Learned estimates of DFT results for real and hypothetical materials.

## Sb3Sr on amorphous ZrO2 with 2 O/nm² between them
ML-DFT-r2SCAN results
remark: a learned potential made the glass; this method failed a lab check
EWF: 4.14 eV

## crystalline Hf3TaN4 electrode on a-HfO2
ML-DFT-r2SCAN results
remark: a learned potential made the glass; this method failed a lab check
EWF: 4.36 eV